Learned estimates of DFT results for possibly hypothetical materials.

We ran ML-HSE on Sb on Ge's site in MgGeP2 [I-42d] (remark: further charges may be stable) and found that its ε(-1/0) − E_v is 1.92 eV.
We ran ML-GGA-PBEsol on Al24Si2AgMo4W6 [R3m] and found that its bulk modulus K is 155 GPa.
When Gd6Mg23Bi intermetallic [Pmm2] is calculated with ML-r²SCAN, quasi-harmonic to first order, the average linear CTE at room temperature (r2SCAN) is 16.5 ×10⁻⁶ K⁻¹.
When Si2Sb2H7 [P-1] is calculated with ML-r²SCAN, the bulk modulus K is 8.0 GPa.